These calculated values have been blurred a little, so none is exact

approximate HSE06 run on theta-Al₂O₃ [C2/m, no. 12], Hᵢ–N_O finished: transition level (2+/0) above E_v = 0.39 eV
approximate HSE06 run on monoclinic HfO₂, C_O–C_O (remark: a level of C_O–C_O may be missing) finished: transition level (2-/4-) above E_v = 5.05 eV